Estimates, from a fitted model

compound | ML-estimated coefficient of thermal conductivity [W/(cm K)]
Tb6CoTe2 = 0.0179
ZnSnP0.54As1.46 (I-42d, No. 122) = 0.0313
CuSbS = 0.0263
Rb4Ag2BiI9 = 0.00232
Sc0.22Fe0.78N = 0.190
Li6Zr3Nb2GeO16 = 0.0211
CaGa2GeS6 = 0.0125
SiPtRh2 = 0.211
Ba0.26La0.001F2.74 (Fm-3m, No. 225) = 0.0117
EuN4Ni2 = 0.081
Li0.27Ag0.73InSe2 = 0.0083
ZrNiPb = 0.074
WS0.84Se1.16 = 0.381
MnTe3 = 0.0128
ordered Ba2Sn0.75Ge0.25 = 0.00498
As0.46P0.54 = 0.133
Ti0.86Ta0.14 = 0.144
Cs0.5Rb1.5PbN2 = 0.0148
B0.96Mn0.04 = 0.445
NaY0.13Yb0.87F4 = 0.0247
Rb2TeO4 (Pnma, No. 62) = 0.0145
Ce0.6Gd0.4B6.2 = 0.246
Na1.7Rb0.1Mo6Se6 = 0.0282
Pnnm Ga2GeO5 = 0.0487
LaGdO3 = 0.0212
Ca4GdIn3O10 = 0.0213
CeV2Ga4 = 0.0490
Zn2O = 0.083
Zn0.2Mn0.8CO3 = 0.0298
CoEu2O4 = 0.0406
MoSe0.82Te1.18 = 0.144
Sc2Mo2O7 = 0.050